# Values estimated by a neural network for real and hypothetical materials

ML-r2SCAN run on CaTa on zirconia, interfacial oxygen 2 nm⁻² (remark: a learned potential made the glass) finished: work of separation with slabs frozen at the interface geometry = 3.58 J m⁻²
ML-r2SCAN run on crystalline VMg on amorphous Al2O3 (remark: a learned potential made the glass) finished: work of separation with slabs frozen at the interface geometry = 2.40 J m⁻²
ML-r2SCAN run on largely disordered CaBe on alumina (remark: a learned potential made the glass) finished: work of separation with slabs frozen at the interface geometry = 3.28 J m⁻²
ML-r2SCAN run on crystalline W3Ti on hafnium oxide, interfacial oxygen 2 nm⁻² (remark: a learned potential made the glass) finished: work of separation with slabs frozen at the interface geometry = 3.43 J m⁻²
ML-r2SCAN run on Ta3Fe on amorphous HfO2 (remark: a learned potential made the glass) finished: work of separation with slabs frozen at the interface geometry = 3.40 J m⁻²
ML-r2SCAN run on Sc3Bi on zirconia (remark: a learned potential made the glass) finished: work of separation with slabs frozen at the interface geometry = 3.63 J m⁻²
ML-r2SCAN run on largely disordered AuTi on alumina (remark: a learned potential made the glass) finished: work of separation with slabs frozen at the interface geometry = 2.68 J m⁻²
ML-r2SCAN run on crystalline ZnAl on amorphous Al2O3 with 4.5 O/nm² between them (remark: a learned potential made the glass) finished: work of separation with slabs frozen at the interface geometry = 2.94 J m⁻²
ML-r2SCAN run on SbSr on zirconia, interfacial oxygen 4.5 nm⁻² (remark: a learned potential made the glass) finished: work of separation with slabs frozen at the interface geometry = 2.99 J m⁻²
ML-r2SCAN run on CoV on alumina, interfacial oxygen 7 nm⁻² (remark: a learned potential made the glass) finished: work of separation with slabs frozen at the interface geometry = 2.00 J m⁻²
ML-r2SCAN run on crystalline Sn3TiC4 on alumina (remark: a learned potential made the glass) finished: work of separation with slabs frozen at the interface geometry = 1.21 J m⁻²
ML-r2SCAN run on crystalline PtRu on zirconia (remark: a learned potential made the glass) finished: work of separation with slabs frozen at the interface geometry = 1.59 J m⁻²